| Compound | Functional | Remark | Separation work [J/m2] |
|---|---|---|---|
| double-layer PtCdSO6 | ML-r2SCAN+rVV10 | this method failed a lab check | 0.445 |